A fitted model's guesses for materials that may not exist (not first-principles results)

When a-Ge6P7Te30S57 (at.%) is calculated with ML-r2SCAN with HSE06's shift (remark: a learned potential made the glass; this method failed a lab check), the predicted E_g (Tauc) is 1.12 eV.
When amorphous Si48Zr37Ge15 oxide is calculated with ML-r2SCAN with HSE06's shift (remark: a learned potential made the glass; this method failed a lab check), the predicted E_g (Tauc) is 5.72 eV.
We ran ML-r2SCAN with HSE06's shift on a-In2O3-ZnO-SnO2 (molar ratio 29:52.9:18.1) (remark: a learned potential made the glass; this method failed a lab check) and found that its predicted E_g (Tauc) is 1.98 eV.
When a-Al0.62Zr0.29Ti0.06Si0.03O1.11N0.39 is calculated with ML-r2SCAN with HSE06's shift (remark: a learned potential made the glass; this method failed a lab check), the predicted E_g (Tauc) is 3.77 eV.